Machine-learning estimates, not calculations

Within ML-predicted HSE06, Lu substituting for Hf paired with interstitial C in monoclinic HfO2 in P21/c (remark: shallow levels aren't counted) is found to have a thermodynamic charge transition level (-3/-4) from the valence band of 5.55 eV.